Surrogate-model predictions for materials that may not exist:

- BaNi3O4 (Cmmm), neutral Ba monovacancy, Ba-rich: ML-r²SCAN ΔE_f 5.74 eV
- lithium magnesium orthosilicate (P2/c), neutral O monovacancy, O-rich: ML-r²SCAN ΔE_f 6.70 eV
- Ba4Bi2O (P21/m), neutral O monovacancy, O-rich: ML-r²SCAN ΔE_f 6.04 eV
- Ba2OF2 (P42/mcm), neutral F monovacancy, F-rich: ML-r²SCAN ΔE_f 6.74 eV
- Te3Sb4O12 (P-1), neutral O monovacancy, O-rich: ML-r²SCAN ΔE_f 2.47 eV
- HfZrMnIr (F-43m), neutral Ir monovacancy, Ir-rich: ML-r²SCAN ΔE_f 3.54 eV
- Zr6Ti3SiHO5 (Imma), neutral O monovacancy, O-rich: ML-r²SCAN ΔE_f 5.69 eV
- NaNdSe2 (R-3m), neutral Se monovacancy, Se-rich: ML-r2SCAN+rVV10 ΔE_f 4.80 eV
- LiV3O7 (P-4), neutral Li monovacancy, Li-rich: ML-r2SCAN+U ΔE_f 3.81 eV
- CaMg3Sn5SbRh6 (Pmm2), neutral Rh monovacancy, Rh-rich: ML-r²SCAN ΔE_f 0.89 eV
- TiP2S8 (P-4n2), neutral Ti monovacancy, Ti-rich: ML-r²SCAN ΔE_f 6.61 eV
- P2O3 (Ibca), neutral P vacancy, P-rich: ML-r2SCAN+U ΔE_f 2.30 eV
- MgZn3Sb8O24 (P-1), neutral O vacancy, O-rich: ML-HSE ΔE_f 3.17 eV
- Hg6ON5 (C2/m), neutral N monovacancy, N-rich: ML-r²SCAN ΔE_f 0.03 eV
- Sc4AgC3 (P63/mmc), neutral Ag monovacancy, Ag-rich: ML-r²SCAN ΔE_f 0.52 eV
- YCuSi (P-62m), neutral Cu vacancy, Cu-rich: ML-r²SCAN ΔE_f 1.19 eV